Machine-learning estimates, not calculations

HgPo(100)/VN(100) interface
functional: ML-predicted r2SCAN+rVV10
separation work: 1.1 J/m^2